These calculated values have been blurred a little, so none is exact

[approximate hybrid DFT (HSE06)] InP in F-43m, Cu migration by the interstitial mechanism, zinc-blende, charge +1: migration barrier in all three dimensions = 0.52 eV